Task: estimate the ML-r2SCAN+rVV10 result for RaSrZnTe3 (space group Pnma).
Answer: binding energy per atom relative to free atoms (SOC included) 3.52 eV atom⁻¹

Task: estimate the ML-DFT-r2SCAN result for K4Rb3Na2F15 (space group C2).
Answer: binding energy per atom relative to free atoms (SOC included) 3.18 eV atom⁻¹

Q: What does ML-r2SCAN+rVV10 give for La8Sn2Te3AsN2 (space group P4/nmm)?
A: The binding energy per atom relative to free atoms (SOC included) is 5.29 eV atom⁻¹.

Q: What does ML-DFT-r2SCAN give for BaRhPd4 (space group Cmcm)?
A: The binding energy per atom relative to free atoms (SOC included) is 4.18 eV atom⁻¹.

Task: estimate the ML-DFT-r2SCAN result for Ca2PtAl (space group Amm2).
Answer: binding energy per atom relative to free atoms (SOC included) 3.91 eV atom⁻¹

Task: estimate the ML-DFT-r2SCAN result for AgIrZn4Si2 (space group P4/mmm).
Answer: binding energy per atom relative to free atoms (SOC included) 3.11 eV atom⁻¹

Q: What does ML-DFT-r2SCAN give for Ba4Hf3Au10 (space group R-3)?
A: The binding energy per atom relative to free atoms (SOC included) is 4.33 eV atom⁻¹.

Q: What does ML-r2SCAN+rVV10 give for C12H8S4 (space group P-1)?
A: The binding energy per atom relative to free atoms (SOC included) is 5.02 eV atom⁻¹.